Compound, Method, Remark, Estimated gap without tail states [eV]
melt-quenched amorphous As52Ge14Te34, ML-r²SCAN+D3, a learned potential made the glass, 1.1